A fitted model's guesses for materials that may not exist (not simulated directly).

[ML-DFT-r2SCAN] Sc3NiBi3 (space group Immm): predicted bandgap = 0.0 eV